compound & functional & remark & result \\
\hline
PbTiO₃/BaTiO₃ heterojunction on a (001) NdScO₃ substrate & an ML model of a dielectric-dependent hybrid+SOC & this method failed a lab check & conduction band step from PbTiO₃ to BaTiO₃ -0.03 eV \\
Na₀.₅Ag₀.₅SbO₃/La₀.₅Bi₀.₅GaO₃ heterojunction on a (001) NaTa₀.₂₅Nb₀.₇₅O₃ substrate & an ML model of a dielectric-dependent hybrid+SOC & this method failed a lab check & conduction band step from Na₀.₅Ag₀.₅SbO₃ to La₀.₅Bi₀.₅GaO₃ 2.67 eV \\
BaHf₀.₇₅Ti₀.₂₅O₃/SrSnO₃ heterojunction on a (001) LaScO₃ substrate & an ML model of a dielectric-dependent hybrid+SOC & this method failed a lab check & conduction band step from BaHf₀.₇₅Ti₀.₂₅O₃ to SrSnO₃ -0.67 eV \\
β-Al₀.₇₅Ga₁.₂₅O₃/β-Al₀.₇₅In₀.₅Ga₀.₇₅O₃ heterojunction on a (001) β-Al₀.₇₅Ga₁.₂₅O₃ substrate & an ML model of a dielectric-dependent hybrid+SOC & this method failed a lab check & conduction band step from β-Al₀.₇₅Ga₁.₂₅O₃ to β-Al₀.₇₅In₀.₅Ga₀.₇₅O₃ -0.69 eV \\
NaTaO₃/LaAl₀.₅Sc₀.₅O₃ heterojunction on a (001) Ba₀.₅Sr₀.₅Hf₀.₇₅Ti₀.₂₅O₃ substrate & an ML model of a dielectric-dependent hybrid+SOC & this method failed a lab check & conduction band step from NaTaO₃ to LaAl₀.₅Sc₀.₅O₃ 2.19 eV \\
Sr0.5Ca0.5Zr0.75Hf0.25O3/NaSbO3 on Ba0.5Pb0.5TiO3(001) & an ML model of a dielectric-dependent hybrid+SOC & this method failed a lab check & conduction band step from Sr₀.₅Ca₀.₅Zr₀.₇₅Hf₀.₂₅O₃ to NaSbO₃ -3.42 eV \\
NaSbO₃/LaGa₀.₂₅Sc₀.₇₅O₃ heterojunction on a (001) NdGaO₃ substrate & an ML model of a dielectric-dependent hybrid+SOC & this method failed a lab check & conduction band step from NaSbO₃ to LaGa₀.₂₅Sc₀.₇₅O₃ 3.69 eV \\
La₀.₅Y₀.₅InO₃/KNbO₃ heterojunction on a (001) Sr₀.₅Ca₀.₅ZrO₃ substrate & an ML model of a dielectric-dependent hybrid+SOC & this method failed a lab check & conduction band step from La₀.₅Y₀.₅InO₃ to KNbO₃ -1.87 eV \\
β-Al₀.₅In₀.₂₅Ga₁.₂₅O₃/β-AlIn₀.₅Ga₀.₅O₃ heterojunction on a (010) β-Ga₂O₃ substrate & an ML model of a dielectric-dependent hybrid+SOC & this method failed a lab check & conduction band step from β-Al₀.₅In₀.₂₅Ga₁.₂₅O₃ to β-AlIn₀.₅Ga₀.₅O₃ -0.19 eV \\
Y₀.₅Bi₀.₅ScO₃/KNb₀.₇₅Sb₀.₂₅O₃ heterojunction on a (001) KNbO₃ substrate & an ML model of a dielectric-dependent hybrid+SOC & this method failed a lab check & conduction band step from Y₀.₅Bi₀.₅ScO₃ to KNb₀.₇₅Sb₀.₂₅O₃ -2.00 eV \\
PbZr₀.₂₅Ti₀.₇₅O₃/BiAl₀.₅Ga₀.₅O₃ heterojunction on a (001) SrTiO₃ substrate & an ML model of a dielectric-dependent hybrid+SOC & this method failed a lab check & conduction band step from PbZr₀.₂₅Ti₀.₇₅O₃ to BiAl₀.₅Ga₀.₅O₃ 0.18 eV \\
SrSnO₃/SrZrO₃ heterojunction on a (001) YInO₃ substrate & an ML model of a dielectric-dependent hybrid+SOC & this method failed a lab check & conduction band step from SrSnO₃ to SrZrO₃ 1.73 eV \\
KTa0.25Sb0.75O3/Ba0.5Pb0.5TiO3 on SrTiO3(001) & an ML model of a dielectric-dependent hybrid+SOC & this method failed a lab check & conduction band step from KTa₀.₂₅Sb₀.₇₅O₃ to Ba₀.₅Pb₀.₅TiO₃ 0.61 eV \\
Sr0.5Ca0.5Zr0.75Sn0.25O3/Ba0.5Sr0.5ZrO3 on SrZr0.5Hf0.5O3(001) & an ML model of a dielectric-dependent hybrid+SOC & this method failed a lab check & conduction band step from Sr₀.₅Ca₀.₅Zr₀.₇₅Sn₀.₂₅O₃ to Ba₀.₅Sr₀.₅ZrO₃ -0.59 eV \\
β-Al₀.₅In₀.₂₅Ga₁.₂₅O₃/β-AlGaO₃ heterojunction on a (010) β-Al₁.₂₅Ga₀.₇₅O₃ substrate & an ML model of a dielectric-dependent hybrid+SOC & this method failed a lab check & conduction band step from β-Al₀.₅In₀.₂₅Ga₁.₂₅O₃ to β-AlGaO₃ 1.00 eV \\
β-Al₀.₅In₀.₂₅Ga₁.₂₅O₃/β-AlIn₀.₂₅Ga₀.₇₅O₃ heterojunction on a (2̄01) β-AlIn₀.₂₅Ga₀.₇₅O₃ substrate & an ML model of a dielectric-dependent hybrid+SOC & this method failed a lab check & conduction band step from β-Al₀.₅In₀.₂₅Ga₁.₂₅O₃ to β-AlIn₀.₂₅Ga₀.₇₅O₃ 0.36 eV \\